Estimates, from a fitted model

compound | ML-estimated modulus of compression [GPa]
LiCrBrO3 = 22.4
HLi5CdP4S14 = 23.4
Ni7N3 = 208
Ge2GdAu2 = 102
RbEuFe4P4 = 62
Mn4Co2S = 117
Nd0.85Fe3.88Os0.12Sb12 = 91
EuSc7O12 = 180
GdGeO3 = 132
Fe0.32Ni0.68 (Fm-3m, No. 225) = 174
CdTi2(PO5)2 = 101
PrZnO3 = 158
C4Cu4IO = 42.4
Ce0.99Nd0.01Te1.85 = 59
ZnH4TeO6 = 54
GaAgSn3Se5 = 38.8
Na2Pt3O4 = 118
Sr3MgV2O9 = 114
Dy2Sn2Se7 = 51
Cs2Sn3Au5 = 44.1
ErTeBr = 25.1
HoBrO = 46.6
TbNiCd5 = 72
TbGa12Ni4 = 106
In0.539Cr0.3Nb2.7Te4 = 76
Ba2ScCoPO3 = 84
GeW = 227
Fe7Cl3 = 59
Mn2N = 144
MgP = 62
BiTe3 = 33.0
CeSb3 = 59